Crystal  Symmetry  Functional  Stiffness coefficient c44 [GPa]
cubic Nb1 Sc4 Ti1  F-43m  ML-DFT (r2SCAN)  34.3
trigonal Cu3 Ta4 W5 Zr3  P31m  ML-DFT (r2SCAN)  67.3
monoclinic Ag2 Ba2 Sn3  C2/m  ML-DFT (r2SCAN)  22.6
orthorhombic B6 Fe21 Sc1 Ti1  Amm2  ML-DFT (r2SCAN)  102.4